| compound | method | remark | ρ [g/cm^3] |
|---|---|---|---|
| amorphous Fe47Al26Co14B13 | ML-r2SCAN | a learned potential made the glass | 6.2 |
| amorphous zirconium titanium oxide (Zr0.68Ti0.32O2) | ML-r²SCAN+rVV10 | a learned potential made the glass | 5.1 |
| amorphous BaSiNbOx (Ba:Si:Nb = 43:34:23) | ML-r²SCAN+rVV10 | a learned potential made the glass | 4.4 |
| amorphous K29Al28Si23B20 oxide | ML-r²SCAN+rVV10 | a learned potential made the glass | 2.2 |
| amorphous silicon zirconium barium oxide (Zr/(Si+Zr+Ba) = 0.17, Ba/(Si+Zr+Ba) = 0.06) | ML-r²SCAN+rVV10 | a learned potential made the glass | 2.9 |
| amorphous Si89Co11 oxynitride with 18% N | ML-r²SCAN+rVV10 | a learned potential made the glass | 2.6 |
| amorphous Y–As–Te–S (27 at.% Y, 13 at.% As, 55 at.% Te and 5 at.% S) | ML-r²SCAN+rVV10 | a learned potential made the glass | 5.3 |
| Ta–As glass (94 at.% Ta and 6 at.% As) | ML-r²SCAN+rVV10 | a learned potential made the glass | 15.5 |